Li7YMg2Sn2Pt5 (Pmmm)
functional: ML-r2SCAN
interband ε2 (1.25 eV): 26.7